# Learned estimates of DFT results for possibly hypothetical materials

ML-r2SCAN+rVV10 with HSE06 band edges gives a fluorine dopant on a selenium site (F_Se) in Mg₃Te₂Se (Cc, no. 9) (remark: further charges may be stable) a (+/0) thermodynamic transition level above the valence band edge of 2.36 eV.
ML-r2SCAN+rVV10 with HSE06 band edges predicts that Al3Sc(111) on ZrO2(210) (polar orthorhombic hafnia structure) has an Ec − EF at the interface of 1.42 eV.
ML-r²SCAN gives a neutral missing barium atom (v_Ba) in PtYbTbBa (P2₁/m, no. 11) (Ba-rich) a formation enthalpy of 1.54 eV.
ML-r2SCAN+D3 gives a-Te₀.₅₃As₀.₂₈Ga₀.₀₇Si₀.₀₆Se₀.₀₆ (remark: a learned potential made the glass) an estimated Eg excluding tail states of 1.10 eV.
an ML model of the study of a defect (r2SCAN, against HSE06's band edges) predicts that a fluorine dopant on an oxygen site (F_O) in TaScO₄ (P2/c, no. 13) (remark: further charges may be stable) has a defect formation energy at mid-gap under the most favorable growth conditions of -0.87 eV.
ML-r²SCAN predicts that amorphous Mg54Si32Zn14 oxide (remark: a learned potential made the glass) has a formation energy of -2.78 eV atom⁻¹.
ML-r²SCAN gives Cu₂Fe₃NaP₃O₁₂(210) surface (Pnma, no. 62) an ionization energy of 4.16 eV.
ML-HSE06 with spin–orbit coupling predicts that the Si₀.₉₃₇₅Ge₀.₀₆₂₅/Si₀.₅₆₂₅Ge₀.₄₃₇₅ interface on a (001) Si substrate (remark: this method failed a lab check) has a conduction band discontinuity ΔEc (positive if higher in Si₀.₅₆₂₅Ge₀.₄₃₇₅) of 0.13 eV.
ML-r²SCAN gives Sn₂CuSc₂Lu₂TeO₁₃ (P1̄, no. 2) a total (electronic + ionic) dielectric constant of 18.3.
ML-r²SCAN gives BSc6O12 (R-3) (remark: without LO-TO splitting) a highest optical phonon frequency at Γ of 990 cm⁻¹.
ML-HSE06 predicts that Ca₃Li₂I₈ (R3̄m, no. 166) has an optical permittivity ε_opt of 3.27.
ML-r2SCAN+rVV10 predicts that amorphous In46Ga32Ge22 oxide (remark: a learned potential made the glass) has a density ρ of 5.85 g/cc.
ML-HSE06 with spin–orbit coupling gives the GaAs₀.₆₂₅Sb₀.₃₇₅/InP interface on a (001) GaAs substrate (remark: this method failed a lab check) a conduction band discontinuity ΔEc (positive if higher in InP) of -0.25 eV.
ML-r2SCAN+rVV10 gives ScCo₂Ge₁₂Rh₆Se₁₈ (P1̄, no. 2) a formation energy per atom of -0.50 eV atom⁻¹.
ML-r2SCAN+U gives MoNi₃Ca₃O₈ (P4̄2m, no. 111) (at 300 K) a monoisotopic lattice thermal conductivity of 4.7 W/m·K.
ML-r²SCAN gives a-Al₂O₃ with a crystalline WZrC₂ metal gate (remark: a learned potential made the glass) a work per unit area to separate the interface without relaxation of 1.44 J m-2.
ML-r²SCAN predicts that CaP₂ (P4₃2₁2, no. 96) has a total (electronic + ionic) dielectric constant of 12.9.
ML-r²SCAN gives Zr4In3Al (P4/mmm) a shear modulus G of 56 GPa.
ML-r²SCAN predicts that Zn₄Mg₅O₉ (P3̄m1, no. 164) (remark: without LO-TO splitting) has a highest optical phonon frequency at Γ of 630 cm⁻¹.
ML-HSE06 with spin–orbit coupling predicts that Al0.1875Ga0.8125Sb/Al0.625Ga0.375As0.5625Sb0.4375 on GaSb(001) (remark: this method failed a lab check) has a conduction band discontinuity ΔEc (positive if higher in Al₀.₆₂₅Ga₀.₃₇₅As₀.₅₆₂₅Sb₀.₄₃₇₅) of -0.03 eV.
ML-r2SCAN with HSE06 band edges predicts that O-terminated diamond (111) contacted by YIn₃ (remark: this method failed a lab check) has an Ec − EF at the interface of 4.43 eV.
ML-r²SCAN predicts that Sc3AgC (Pm-3m) has a free-carrier plasma frequency of 2.56 eV.
ML-r2SCAN on a learned potential's paths gives v_Mg migration in Mg₂Sr (P6₃/mmc, no. 194) (path: the easiest) a diffusion barrier of 0.56 eV.
an ML model of a learned potential gives a-Se₀.₅₈Sb₀.₂₃Si₀.₁₉ a density ρ of 4.09 g/cc.
ML-r2SCAN+rVV10 gives ScSb₃Te₆ (R3̄m, no. 166) a K0 of 30.1 GPa.
ML-r2SCAN+rVV10 predicts that the (11-1) surface of CsSbI4 (P2/c) has a surface formation energy of 0.17 J m-2.
ML-r2SCAN+rVV10 predicts that R-3c PrAlO3(11-20) on C2/m Lu2Si2O7(110) (remark: this method failed a lab check) has a work of interfacial separation of 1.63 J m-2.
ML-HSE06 with spin–orbit coupling predicts that the ZnO/In₀.₁₂₅Al₀.₅Ga₀.₃₇₅N interface on a (101̄0) ZnO substrate (remark: this method failed a lab check) has a valence band discontinuity ΔEv (positive if higher in ZnO) of 0.21 eV.
ML-r²SCAN gives Ca2Sb2O7 (Imma) (remark: without LO-TO splitting) a highest optical phonon frequency at Γ of 837 cm⁻¹.
an ML model of a learned potential gives amorphous Ge71Al29 oxynitride with 12% N a density ρ of 3.45 g/cc.
ML-HSE06 predicts that a niobium dopant on a tin site (Nb_Sn) in SnO₂ (P4₂/mnm, no. 136) (remark: further charges may be stable) has a (+/0) thermodynamic transition level above the valence band edge of 2.72 eV.
ML-r2SCAN+rVV10 with HSE06 band edges predicts that NbRh₃ (110)/AlSb (110) (remark: this method failed a lab check) has an Ec − EF at the interface of 1.08 eV.